These notes report only estimates from a machine-learned model of what the named methods would give, not calculations or measurements. Some random noise has been added.

Entry for a complex of a C atom occupying an O lattice site and a S interstitial defect in monoclinic ordered Hf0.5Zr0.5O2 (Pc, ordered mixed crystal): ML-DFT-HSE06 pair binding energy (positive means attraction) for neutral pair from neutral constituents = 2.68 eV.
Note on the Ni(001)/ZrO2(-111) (baddeleyite type) interface with 0.62 ML of hydrogen (remark: not checked against measurements): work of separation with ML-DFT-r2SCAN is about 0.6 J m-2.
For the binding energy E_b (positive if bound) for neutral pair from neutral constituents of Sb on Zn's site next to interstitial Li in zinc-blende ZnS (F-43m), ML-DFT-HSE06 yields about 0.9 eV.
In the case of an interface between Zr5Ge3 (Mn5Si3 type) and SiGe(100) containing nitrogen occupying one Si site (remark: an idealized interface), the segregation energy (best interface site versus semiconductor bulk, negative values favour pile-up) from ML-DFT-r2SCAN is -5.6 eV.
Turning to the TiN(001)/C-terminated ζ-Fe2N-type W2C(110) junction incorporating nitrogen at an areal density of 5.0 nm^-2 (remark: not checked against measurements), the ML-DFT-r2SCAN work of separation amounts to 1.02 J m-2.
Property: association energy (positive if bound) for neutral defects; system: P_Ge–Sc_i in α-quartz germanium dioxide (P3121); ML-DFT-HSE06 value: 0.3 eV.
The ML-DFT-HSE06 data give the E_bind (positive means attraction) for neutral pair from neutral constituents for a defect pair of scandium incorporated on the zirconium sublattice and vanadium incorporated on the silicon sublattice in zircon (ZrSiO₄) as 5.5 eV.
The ML-DFT-HSE06 prediction for the binding energy Eb (> 0 is attractive) for neutral pair from neutral constituents of the complex formed by a F dopant on a Ge site and the Na interstitial in zincblende Si₀.₅Ge₀.₅ (F-43m, #216, compositionally ordered alloy) is 1.9 eV.
System: the Ti_i-Te_Ge complex in diamond-cubic Ge (#227); functional: ML-DFT-HSE06; pair binding energy for neutral pair from neutral constituents (> 0 is attractive): 0.58 eV.
The predicted relaxed work of adhesion for the In(101)/V-terminated aluminium diboride-type VB2(0001) stack with 10.1 atoms/nm² of carbon between the layers (remark: this method has passed no lab check, and failed one on pairs that react), using ML-r2SCAN+rVV10, is about 1.99 J m-2.
In ML-DFT-HSE06, the E<sub>b</sub> for neutral defects (> 0 is attractive) associated with Au on Si's site next to interstitial S in zinc-blende SiGe (F-43m, an ordered alloy) is 1.26 eV.
With exchange and correlation described by ML-DFT-r2SCAN, the relaxed separation energy per unit area for CuAu(101)/SiC(11-20) (4H type) with 6.5e14 atoms/cm² of manganese between film and substrate (remark: not checked against measurements) is 2.2 J m-2.
Question: For an interface holding chlorine at 12.4 atoms per nm² between Cu(001) and aluminium diboride-type MgB2(10-11) (remark: not checked against measurements), what is the impurity-modified work of separation in ML-DFT-r2SCAN? Answer: about 0.9 J m-2.
